Surrogate-model predictions

Q: What does surrogate r²SCAN+rVV10 give for CuTe(001)/RbN3(001) (remark: this method failed a lab check: work of separation)?
A: The work of separation is 0.21 J/m².

Task: estimate the surrogate r²SCAN+rVV10 result for MgAu(111)/ErMg(111).
Answer: work of separation 2.7 J/m²